Neural-network predictions for real and hypothetical materials (not calculations):

With ML-HSE06, we obtain for K18Ce5TeSb12O36 [Cm] an energy of formation of -1.90 eV per atom.
Calculations on benavidesite (Pb4MnSb6S14) with ML-r²SCAN yield an energy of formation of -0.51 eV per atom.
With ML-r²SCAN, we obtain for ZrZnIn2 [P-3m1] an energy of formation of -0.24 eV per atom.
With ML-r²SCAN, we obtain for CaPd2CuP [C2/m] an energy of formation of -0.68 eV per atom.
With ML-r2SCAN+rVV10, we obtain for Ba2NaLiBi2 [P21/m] an energy of formation of -0.97 eV per atom.
With ML-r²SCAN, we obtain for GaPdPtMg [F-43m] an energy of formation of -0.77 eV per atom.
With ML-r²SCAN, we obtain for FeOsSi2 [P21] an energy of formation of -0.31 eV per atom.
With ML-r²SCAN, we obtain for Sn3As2O8(OH)2 [P31m] an energy of formation of -1.42 eV per atom.
With ML-r2SCAN+rVV10, we obtain for Si5Sb3 [Pnma] an energy of formation of 0.12 eV per atom.
Calculations on TiCr4As3S [C2/m] with ML-r²SCAN yield an energy of formation of -0.58 eV per atom.
Calculations on TiSn2O6 [P42/mnm] with ML-HSE06 yield an energy of formation of -2.16 eV per atom.
With ML-r²SCAN, we obtain for CuAg4Ir9Rh3 [C2/m] an energy of formation of 0.07 eV per atom.
Calculations on CuCr2(P2O7)2 [P21/c] with ML-r2SCAN+U yield an energy of formation of -2.33 eV per atom.
Calculations on Hf2Ir3Zn2 [C2/m] with ML-r²SCAN yield an energy of formation of -0.72 eV per atom.
Calculations on MoP2 (molybdenum diphosphide) [Pm] with ML-r²SCAN yield an energy of formation of -0.53 eV per atom.
With ML-r2SCANh, we obtain for Rb4BiAsI10O30 [C2] an energy of formation of -0.70 eV per atom.